Estimated by a model fitted to DFT

- cubic TiN (100) grown on trigonal Ti2O (10-10): ML-estimated r²SCAN+rVV10 work of separation 3.6 J/m²
- hexagonal Sr (10-10) grown on cubic MgPd (110): ML-estimated r²SCAN+rVV10 work of separation 1.5 J/m²
- Pt3Sn (111)/matlockite-type LaOBr (001) interface: ML-estimated r²SCAN+rVV10 (remark: this method failed a lab check: a work of adhesion's change between two substrates) work of separation 0.4 J/m²
- C2/m TaAs2(20-1) on P63/mmc CrSb(10-10): ML-estimated r²SCAN+rVV10 work of separation 1.4 J/m²